ML-r2SCAN with HSE06 band edges predicts that a silicon-site vacancy in BeCu₂S₄Si [I4̄2m] (remark: further charges may be stable) has a transition level above valence band (0/-1) of 0.74 eV.
ML-HSE06 predicts that carbon replacing oxygen in AgBiO₂ [R3̄m] (remark: further charges may be stable) has a transition level above valence band (0/-1) of 1.24 eV.
ML-HSE06 predicts that nickel replacing platinum in rubidium chloroplatinate [Fm3̄m] (remark: further charges may be stable) has a transition level above valence band (0/-1) of 1.67 eV.
ML-HSE06 gives an aluminum-site vacancy in AlAsCdS [R3m] (remark: further charges may be stable) a transition level above valence band (0/-1) of 1.03 eV.
ML-HSE06 predicts that Li on Zn's site in Cd3ZnTe4 [P-43m] (remark: further charges may be stable) has a transition level above valence band (0/-1) of 0.06 eV.
ML-DD-RSH-CAM predicts that fluorine replacing selenium in Cl₂Hg₃Se₂ [I2₁3] (remark: further charges may be stable) has a transition level above valence band (0/-1) of 2.84 eV.
ML-r2SCAN+rVV10 with HSE06 band edges predicts that a niobium-site vacancy in Ag₃NbS₂Se₂ [Cmm2] (remark: further charges may be stable) has a transition level above valence band (0/-1) of 0.97 eV.
ML-HSE06 predicts that zirconium replacing yttrium in F₅PbY [C2/c] (remark: further charges may be stable) has a transition level above valence band (0/-1) of 6.04 eV.
ML-DD-RSH-CAM predicts that lithium replacing zinc in ordered ZnSiAs₀.₅P₁.₅ [C2] (remark: further charges may be stable) has a transition level above valence band (0/-1) of 0.02 eV.
ML-DD-RSH-CAM gives a tellurium-site vacancy in ordered SnGaTe₀.₅Se₁.₅ [C2] (remark: further charges may be stable) a transition level above valence band (0/-1) of 0.88 eV.
ML-HSE06 gives magnesium replacing sodium in Mo₃Na₂Se₄ [P1̄] (remark: further charges may be stable) a transition level above valence band (0/-1) of 1.69 eV.
ML-r2SCAN with HSE06 band edges predicts that lithium replacing calcium in ordered Ba₀.₅Ca₀.₅AgP [P3̄m1] (remark: further charges may be stable) has a transition level above valence band (0/-1) of 0.00 eV.
ML-r2SCAN with HSE06 band edges predicts that an oxygen-on-lithium antisite in dilithium oxide [P3̄1m] (remark: further charges may be stable) has a transition level above valence band (0/-1) of 2.33 eV.
ML-r2SCAN with HSE06 band edges predicts that rhodium replacing cadmium in AgAlCd₂S₄ [I4̄2m] (remark: further charges may be stable) has a transition level above valence band (0/-1) of 2.03 eV.
ML-HSE06 gives Mg on Al's site in BaAl4O7 [Pnma] (remark: further charges may be stable) a transition level above valence band (0/-1) of 1.09 eV.
ML-r2SCAN with HSE06 band edges predicts that beryllium replacing arsenic in aktashite (As₄Cu₆Hg₃S₁₂) (remark: further charges may be stable) has a transition level above valence band (0/-1) of 0.04 eV.
ML-r2SCAN with HSE06 band edges predicts that aluminum replacing tin in barium metastannate [Pm3̄m] (remark: further charges may be stable) has a transition level above valence band (0/-1) of 0.98 eV.
ML-r2SCAN with HSE06 band edges gives a gold interstitial in AuInSe₂ [Cc] (remark: further charges may be stable) a transition level above valence band (0/-1) of 1.51 eV.
ML-HSE06 predicts that Sb on Y's site in YSbO4 [P2/c] (remark: further charges may be stable) has a transition level above valence band (0/-1) of 4.28 eV.
ML-r2SCAN+rVV10 with HSE06 band edges predicts that an indium-site vacancy in AgInOS [Cc] (remark: further charges may be stable) has a transition level above valence band (0/-1) of 0.71 eV.
ML-HSE06 gives a niobium-site vacancy in diniobium pentoxide [C2/c] (remark: further charges may be stable) a transition level above valence band (0/-1) of 1.79 eV.
ML-r2SCAN with HSE06 band edges predicts that fluorine replacing oxygen in GeO₄Ti [P3₁21] (remark: further charges may be stable) has a transition level above valence band (0/-1) of 4.74 eV.
ML-DD-RSH-CAM gives interstitial O in SrGe2SbAuO9 [C2/m] (remark: further charges may be stable) a transition level above valence band (0/-1) of 4.04 eV.
ML-r2SCAN+rVV10 with HSE06 band edges gives an arsenic-on-selenium antisite in AgAsIn₂Se₂ [I4̄m2] (remark: further charges may be stable) a transition level above valence band (0/-1) of 0.54 eV.
ML-HSE06 predicts that Zr on S's site in SrMg2S3 [P-3m1] (remark: further charges may be stable) has a transition level above valence band (0/-1) of 2.82 eV.
ML-HSE06 predicts that a boron-site vacancy in α-B₂MnO₄ (remark: further charges may be stable) has a transition level above valence band (0/-1) of 1.15 eV.
ML-r2SCAN with HSE06 band edges predicts that nitrogen replacing oxygen in AsGa₃O₇ [R3m] (remark: further charges may be stable) has a transition level above valence band (0/-1) of 1.92 eV.
ML-DD-RSH-CAM predicts that nitrogen replacing oxygen in CAS2 [P1̄] (remark: further charges may be stable) has a transition level above valence band (0/-1) of 5.43 eV.
ML-r2SCAN with HSE06 band edges gives Si vacancy in CaGa2Si2As4 [R-3m] (remark: further charges may be stable) a transition level above valence band (0/-1) of 0.02 eV.
ML-r2SCAN with HSE06 band edges gives a nitrogen-site vacancy in Mg₃N₄SrZr [I4₁/a] (remark: further charges may be stable) a transition level above valence band (0/-1) of 3.16 eV.
ML-HSE06 predicts that strontium replacing cesium in As₆Cs₂K₄Si₃ [Ibam] (remark: further charges may be stable) has a transition level above valence band (0/-1) of 1.63 eV.
ML-r2SCAN with HSE06 band edges gives Cr on In's site in InWN3 [Pbca] (remark: further charges may be stable) a transition level above valence band (0/-1) of 2.64 eV.